# Predictions of a model fitted to DFT for materials that may not exist

| crystal | space group | functional | vibrational contribution to the free energy at 298 K [meV/atom] |
|---|---|---|---|
| tetragonal Hf2BaP2 | I4/mmm, No. 139 | ML-r²SCAN | -27 |
| rhombohedral BiIn3S6 | R-3m, No. 166 | ML-r²SCAN+rVV10 | -24 |
| orthorhombic BeCdS2 | Pna2_1, No. 33 | ML-r²SCAN | 13 |
| tetragonal RuTiCa2O6 | I4/m, No. 87 | ML-r²SCAN | 37 |
| rhombohedral TiAg6F12 | R-3, No. 148 | ML-r²SCAN | -24 |
| orthorhombic VAu2BaTe4 | I222, No. 23 | ML-r²SCAN+rVV10 | -76 |
| Li2Ga2TiGeO8 | Cm | ML-r²SCAN | 55 |
| tetragonal MnWNb14 | P4/mmm, No. 123 | ML-r²SCAN | -26 |
| tetragonal Ga2AlO3F9 | P4_1, No. 76 | ML-r²SCAN+U | 32 |
| tetragonal PdRb2H4 | P4_2/mnm, No. 136 | ML-r²SCAN | 69 |
| orthorhombic In4NiY | Cmcm, No. 63 | ML-r²SCAN | -50 |
| tetragonal RuSrO4 | I4_1/amd, No. 141 | ML-r²SCAN | 18 |